Surrogate-model predictions for materials that may not exist

ML-r2SCAN+rVV10 run on Sc2O3(110) (bixbyite type) with an Au(111) overlayer (remark: this method failed a lab check) finished: interfacial cleavage energy = 0.9 J/m²
ML-r2SCAN+rVV10 run on Hf-terminated HfB2(0001) (aluminium diboride type) with a Pb(001) overlayer (remark: this method failed a lab check) finished: interfacial cleavage energy = 2.5 J/m²